Estimated by a model fitted to DFT

crystal & symmetry & system & functional & remark & transition level for 0/-1 relative to the VBM [eV] \\
\hline
4H-SiC & P63mc & complex of the P_Si substitutional defect and a vacant C site at nearest-neighbour separation & ML-estimated HSE06 & shallow levels aren't counted & 2.29 \\